Every entry in this file is a machine-learned estimate of what the listed functional would return, not a calculated or measured result. Some random noise has been added.

For a single Nb interstitial trapped by a monovacancy with four Ge substituted in its first shell in silicon, we find the surrogate HSE06 trapping energy (energy released when the neutral cluster binds one more neutral interstitial) to be 2.4 eV.
The surrogate HSE06 number for the complex binding energy (sum of the two neutral formation energies minus that of the neutral pair) of an extra Pt atom between lattice sites as a nearest neighbour of the H interstitial in SiGe, ordered as zinc blende (the real alloy is random) is 1.5 eV.
For interstitial Na next to one Cu atom in place of a host Ge atom in SiGe, ordered as zinc blende (the real alloy is random), the association energy (energy released on pairing, with all species neutral) expected from surrogate HSE06 is 1.3 eV.
For a complex of a substitutional Ti atom and substitutional Hf at nearest-neighbour separation in Ge (Fd-3m) (remark: all defects neutral), surrogate HSE06 gives the pairwise binding energy as about 1.5 eV.
Surrogate HSE06 | one Al atom in an interstitial position next to a single Ti interstitial in Ge (Fd-3m) | binding energy (neutral pair relative to its separate neutral parts, positive if bound) | about 1.2 eV
In surrogate HSE06, the pair binding energy associated with the Hf interstitial next to Au occupying one Ge site in SiGe (remark: all defects neutral) is about 2.0 eV.
Surrogate HSE06 predicts the attachment energy (one extra neutral interstitial joining a neutral cluster, positive if bound) for the defect in germanium made by adding the vanadium interstitial to a vacancy with two B on neighbouring lattice sites to be 4.2 eV.
We report the surrogate HSE06 association energy (energy released on pairing, with all species neutral) for a defect pair in SiGe, ordered as zinc blende (the real alloy is random) with one As atom in place of a host Si atom next to Co at a site normally held by Si as 1.6 eV.
With the surrogate HSE06 functional, the association energy (energy released on pairing, with all species neutral) for a single Sr atom replacing Si next to an extra Hf atom between lattice sites in silicon works out to 2.8 eV.
Question: For germanium containing the Zn interstitial attached to a vacancy whose nearest neighbours include four C (remark: all defects neutral), what is the interstitial trapping energy in surrogate HSE06? Answer: 4.3 eV.
Density functional theory with surrogate HSE06 puts the binding energy (separated minus paired, all defects neutral) for substitutional Br on the Ge site and H at an interstitial site on neighbouring sites in SiGe, ordered as zinc blende (the real alloy is random) at 1.7 eV.
The defect-defect binding energy that surrogate HSE06 assigns to F on a host lattice site paired with an interstitial Ta atom at nearest-neighbour distance in germanium (remark: all defects neutral) is 2.7 eV.
The short answer is that the surrogate HSE06 association energy (energy released on pairing, with all species neutral) for the F interstitial paired with substitutional Pd on the Ge site at nearest-neighbour distance in germanium is 1.4 eV.
Surrogate HSE06 puts the binding energy (energy released when two neutral defects form a neutral pair) for the B_i defect as a nearest neighbour of Ba on the Ge sublattice in SiGe at 3.4 eV.
For the attachment energy (one extra neutral interstitial joining a neutral cluster, positive if bound) for a single Ti interstitial trapped by the SeV complex in Ge (Fd-3m), the surrogate HSE06 value is 2.8 eV.
Within surrogate HSE06, the capture energy (drop in energy on adding one neutral interstitial to the neutral cluster) for silicon containing a single Ta interstitial attached to the vacancy-centred N4V cluster comes to 0.7 eV.
